{"formula": "MgNb4V (0001)", "sg": "P-3m1, #164", "xc": "ML-r²SCAN", "work function [eV]": 3.72}
{"formula": "SmGe2Si2 (10-1)", "sg": "P21/m, #11", "xc": "ML-r²SCAN", "work function [eV]": 4.09}
{"formula": "Sr3Rh2Zn (0001)", "sg": "R-3c, #167", "xc": "ML-rev-vdW-DF2", "work function [eV]": 2.40}
{"formula": "YAg", "sg": "Cmcm", "case": "(221) surface", "xc": "ML-r2SCAN+rVV10", "work function [eV]": 3.46}
{"formula": "ScPd9In2 (100)", "sg": "P4/mmm, #123", "xc": "ML-r²SCAN", "work function [eV]": 4.53}
{"formula": "Mg3Ru2O7", "sg": "P2/c", "case": "(210) surface", "xc": "ML-r²SCAN", "work function [eV]": 4.61}
{"formula": "Rb8Sc5HgPt5 (210)", "sg": "I4/m, #87", "xc": "ML-r²SCAN", "work function [eV]": 2.13}
{"formula": "Lu2FeCoC4", "sg": "Pmm2", "case": "(103) surface", "xc": "ML-r²SCAN", "work function [eV]": 3.53}
{"formula": "Sr3Pd3Sn (010)", "sg": "Cmcm, #63", "xc": "ML-r2SCAN+rVV10", "work function [eV]": 2.34}
{"formula": "Zr2Si2Ni6B (20-1)", "sg": "C2/m, #12", "xc": "ML-r²SCAN", "work function [eV]": 4.11}
{"formula": "palladium oxide (100)", "sg": "P42/mmc, #131", "xc": "ML-r²SCAN", "work function [eV]": 5.58}
{"formula": "CsCePdTe3 (010)", "sg": "Cmcm, #63", "xc": "ML-r²SCAN", "work function [eV]": 2.45}
{"formula": "Hf11Ge6 (116)", "sg": "P-4m2, #115", "xc": "ML-GGA-PBEsol", "work function [eV]": 3.95}
{"formula": "ScMgRuCu", "sg": "F-43m", "case": "(100) surface", "xc": "ML-r²SCAN", "work function [eV]": 3.62}
{"formula": "Mg5VRh6 (010)", "sg": "Cmmm, #65", "xc": "ML-r²SCAN", "work function [eV]": 4.23}
{"formula": "LaCuSn (10-10)", "sg": "P63/mmc, #194", "xc": "ML-r²SCAN", "work function [eV]": 2.52}